C₁₃H₁₁NO [P1̄] | ML-r2SCAN+rVV10 | shear elastic modulus: 5.5 GPa
CuCo2AuO4 [R-3m], neutral O vacancy, O-rich | ML-r2SCAN | defect formation enthalpy ΔH_f: 3.65 eV
strontium zirconium nitride (SrZrN₂) [P4/nmm], (101) facet, from the bulk band edges | ML-r2SCAN | valence band maximum below the vacuum level: 3.04 eV
Ag (001)/fluorite-structured PbF₂ (110) | ML-r2SCAN+rVV10 with HSE06 band edges | n-SBH: 2.26 eV
amorphous Sb61Te24Ge15 | ML-r2SCAN+rVV10 (remark: a learned potential made the glass) | E_form: 0.10 eV/atom
ordered SmGa₁.₅Al₀.₅ [Cm] | ML-r2SCAN | shear elastic modulus: 56 GPa
amorphous HfO₂–ZrO₂–SiO₂ (85 mol% HfO₂, 8 mol% ZrO₂, 7 mol% SiO₂) | ML-r2SCAN (remark: a learned potential made the glass) | ε(0): 18.3
Ni-Cu-Al compound Ni₄CuAl₅ [P4/mmm], (001) facet | ML-r2SCAN | surface energy σ: 1.93 J/m^2
Au [Fm-3m], dilute Sr solute | ML-r2SCAN | enthalpy of solution from the pure element: -1.39 eV
SnBeRb₂Te₂S₂(110) [Cc] | ML-r2SCAN+rVV10 | valence band maximum below the vacuum level: 4.47 eV
amorphous Al0.7Si0.3O1.2N0.3 on monolayer WS2 | ML-r2SCAN with hybrid band edges (remark: a learned potential made the glass; this method failed a lab check) | conduction band offset E_c(Al₀.₇Si₀.₃O₁.₂N₀.₃) − E_c(WS₂): 1.82 eV
gadolinium aluminum vanadium sulfide (Gd₃AlVS₇) [P6₃], neutral vacant S site (Va_S), S-rich conditions | ML-r2SCAN | defect formation enthalpy ΔH_f: 4.04 eV
K0.5Ag0.5NbO3/LaScO3 on Sr0.5Pb0.5Hf0.75Sn0.25O3(001) | an ML model of a dielectric-dependent hybrid + SOC (remark: this method failed a lab check) | conduction band offset E_c(LaScO₃) − E_c(K₀.₅Ag₀.₅NbO₃): 3.03 eV
YS contact to GaN (101̄0) | ML-r2SCAN | interfacial energy per unit area (γ_int): 0.37 J/m^2
samarium yttrium scandium oxide (SmYSc₂O₆) [P2₁/m], (111) facet | ML-r2SCAN (remark: 4f levels left out) | valence band maximum below the vacuum level: 6.21 eV
Pb (001)/cubic perovskite-structured KTaO₃ (110) | ML-r2SCAN+rVV10 with HSE06 band edges | n-SBH: -0.48 eV
Y3Ir2Cu2Si4 [Immm] | ML-r2SCAN | formation energy per atom: -0.92 eV/atom
C₉H₉N₃O₅ [P1̄] | ML-r2SCAN+rVV10 | formation energy per atom: -0.24 eV/atom
MgHf2Al3 [P63/mmc], (11-22) surface | ML-r2SCAN | surface energy σ: 1.69 J/m^2
amorphous Ge₁₉Te₁₄S₆₇ (at.%) | ML-r2SCAN+rVV10 (remark: a learned potential made the glass) | Young's modulus: 13.4 GPa
Ga₆PaMg₂K₃S₁₅ [Pmm2] | ML-r2SCAN | clamped-ion permittivity ε_∞ computed with the r2SCAN functional: 4.43
Zn-In-Ga compound Zn₆InGa₈ [R3̄] | ML-r2SCAN | estimated electronic band gap: 0.00 eV
junction between Al₀.₁₂₅Ga₀.₈₇₅As₀.₅₆₂₅Sb₀.₄₃₇₅ and InP (substrate: GaAs(001)) | ML-HSE06 + SOC (remark: this method failed a lab check) | conduction band offset E_c(InP) − E_c(Al₀.₁₂₅Ga₀.₈₇₅As₀.₅₆₂₅Sb₀.₄₃₇₅): -0.38 eV
manganese zinc silicide (Mn₃Zn₂Si₃) [P6₃/mcm], (101̄1) facet | ML-r2SCAN | surface energy σ: 1.34 J/m^2